Estimates from a network trained on simulations for real and hypothetical materials (not first-principles results).

crystal  symmetry  system  method  remark  formation energy with Fermi level in mid gap [eV]
Mg2HgZnSe4  I-42m  Ag on Hg's site, in the growth that favours it most  ML-r²SCAN+rVV10 with HSE06 band edges  further charges may be stable  0.5
hexagonal indium arsenide InAs  P6<sub>3</sub>mc  substitutional Te impurity at the In site (Te<sub>In</sub>), at the allowed chemical potentials that minimize its formation energy  ML-r²SCAN+rVV10 with HSE06 band edges  further charges may be stable  1.3